Machine-learning estimates, not calculations

With surrogate r2SCAN+rVV10, we obtain for TaMoN(001)/HfSiO4(110) (remark: this method failed a lab check: work of separation) a work of separation W_sep of 1.23 J m⁻².

Calculations on P42/mnm MnF2(101) on R-3m SrNiF6(11-20) with surrogate r2SCAN+rVV10 yield a work of separation W_sep of 0.51 J m⁻².

With surrogate r2SCAN+rVV10, we obtain for Ta2Ni(110)/TaAs(001) a work of separation W_sep of 5.24 J m⁻².

Calculations on RbYS2(10-11)/tetragonal BaTiO3(100) with surrogate r2SCAN+rVV10 yield a work of separation W_sep of 0.65 J m⁻².

With surrogate r2SCAN+rVV10, we obtain for K(100)/Pt(110) a work of separation W_sep of 2.12 J m⁻².

With surrogate r2SCAN+rVV10, we obtain for cubic ZnS(110)/Sb2Te3(0001) a work of separation W_sep of 0.27 J m⁻².

With surrogate r2SCAN+rVV10, we obtain for Tm(10-10)/MgB2(10-11) a work of separation W_sep of 2.87 J m⁻².

With surrogate r2SCAN+rVV10, we obtain for Ta(110)/NdHg(110) a work of separation W_sep of 2.78 J m⁻².

With surrogate r2SCAN+rVV10, we obtain for ZnO(0001)B/YOF(0001) a work of separation W_sep of 0.97 J m⁻².

With surrogate r2SCAN+rVV10, we obtain for ScAlO3(001)/RhF3(01-12) a work of separation W_sep of 2.16 J m⁻².

With surrogate r2SCAN+rVV10, we obtain for Pd3Sn(110)/Sc3InN(110) a work of separation W_sep of 3.64 J m⁻².

Calculations on Ag2F(01-11)/hexagonal Co(0001) with surrogate r2SCAN+rVV10 yield a work of separation W_sep of 1.98 J m⁻².